Formula	Space group	System	Functional	Remark	Result
Sm3Al3Bi4O15	I4/m	neutral Bi vacancy, Bi-rich	ML-r2SCAN+U	-	defect formation energy 5.78 eV
melt-quenched amorphous Nb₀.₅₆Ti₀.₄₄O₂.₂₈	-	-	ML-r2SCAN+rVV10	a learned potential made the glass	density 4.22 g/cm³